Surrogate-model predictions

ML-predicted r2SCAN+rVV10 run on Fm-3m Cu(110) on Fm-3m NdTe(100) finished: work of separation (WoS) = 1.7 J m-2